# Output of a DFT surrogate

ML-r²SCAN+rVV10 run on 65Ta2O5·35La2O3 glass (remark: a learned potential made the glass) finished: mean bond length = 2.198 Å
ML-r²SCAN+rVV10 run on amorphous Hf52Si33La15 oxynitride with 20% N (remark: a learned potential made the glass) finished: mean bond length = 2.091 Å
ML-r²SCAN+rVV10 run on 54P2O5·41.3SrO·4.8Sc2O3 glass (remark: a learned potential made the glass) finished: mean bond length = 1.991 Å
ML-r²SCAN+rVV10 run on Ge10Se86S4 glass (remark: a learned potential made the glass) finished: mean bond length = 2.355 Å
ML-r²SCAN+rVV10 run on 42.9In2O3·34.3ZnO·22.9HfO2 glass (remark: a learned potential made the glass) finished: mean bond length = 2.116 Å
ML-r²SCAN+rVV10 run on Hf0.51La0.35Si0.14O1.467N0.239 glass (remark: a learned potential made the glass) finished: mean bond length = 2.230 Å
ML-r²SCAN+rVV10 run on In20Ga13Te48Se19 glass (remark: a learned potential made the glass) finished: mean bond length = 2.716 Å
ML-r²SCAN+rVV10 run on Pb11Si22Te6Se61 glass (remark: a learned potential made the glass) finished: mean bond length = 2.463 Å